However they are worded, all statements below give machine-learned estimates of the named method's results, not calculations or measurements. Some random noise has been added.

For F at an interstitial site added to a single Se4V defect in Si, ML-estimated DFT-HSE06 gives the sequential binding energy (energy with which the preformed neutral cluster holds one further neutral interstitial) as 1.6 eV.
The value we adopt for the ML-estimated r2SCAN+rVV10 work of separation (relaxed, with the impurity staying on whichever surface gives the lower energy) of Au(111)/TiN(110) with an amount of H equivalent to 0.35 ML between film and substrate (remark: this method has passed no lab check, and failed one on pairs that react) is 1.99 J/m2.
The entry for Li2O(110) coated with NiAl(110), with N at 1/2 monolayer coverage at the boundary (remark: not checked against measurements) records the ML-estimated DFT-r2SCAN work of separation (relaxed separated slabs minus the joined interface, per unit area, with the impurity on its preferred side) as 1.6 J/m2.
We report the ML-estimated DFT-HSE06 binding energy Eb (positive means attraction) for neutral pair from neutral constituents for Ni on B's site next to interstitial Ru in h-BN (P63/mmc) as 2.69 eV.
Density functional theory with ML-estimated DFT-HSE06 puts the interstitial binding energy (relative to the existing neutral cluster and a distant neutral interstitial, positive if bound) for interstitial Ru trapped by a cluster of two Sb substituted next to a vacancy in diamond-cubic germanium (Fd-3m) at about 2.7 eV.
This section concerns Cd on Si's site next to Ta on Ge's site in zinc-blende SiGe (F-43m, an ordered alloy), whose binding energy (positive if they attract) (between neutral defects) in ML-estimated DFT-HSE06 is 1.05 eV.
Density functional theory with ML-estimated r2SCAN+rVV10 puts the relaxed interfacial work of separation for an overlayer of Pd(001) on MoO2(100) with S at a dose of 2.4e14 cm^-2 at the buried interface (remark: this method has passed no lab check, and failed one on pairs that react) at 1.2 J/m2.
Q: What is the ML-estimated r2SCAN+rVV10 work of separation (relaxed, with the impurity staying on whichever surface gives the lower energy) for the interface between AgMg(110) and MoB2(10-14) containing O at a coverage of 0.83 ML (remark: this method has passed no lab check, and failed one on pairs that react)? A: 2.37 J/m2.
In this work, the relaxed separation energy per unit area for Mo(110) on polar orthorhombic hafnia-type ZrO2(210) with N at a coverage of 0.22 ML where the two meet (remark: not checked against measurements) at the ML-estimated DFT-r2SCAN level is about 1.17 J/m2.
Within the ML-estimated DFT-HSE06 approximation, the binding energy (positive if they attract) (between neutral defects) for the Ru_i-Zr_i complex in 3C-silicon carbide (F-43m) takes the value 2.9 eV.
Entry for In(101) on rock salt-type TaN(110) with B at 11.0 atoms per nm² between them (remark: this method has passed no lab check, and failed one on pairs that react): ML-estimated r2SCAN+rVV10 relaxed work of adhesion = about 1.60 J/m2.
Turning to a Br–Mo defect pair (Br_O–Moᵢ) in α-quartz germanium oxide, the ML-estimated DFT-HSE06 binding energy (positive if they attract) (between neutral defects) amounts to about -0.7 eV.
